{"formula": "La4C2Br5", "sg": "Immm", "xc": "ML-r²SCAN+rVV10", "hydrostatic bulk modulus [GPa]": 33}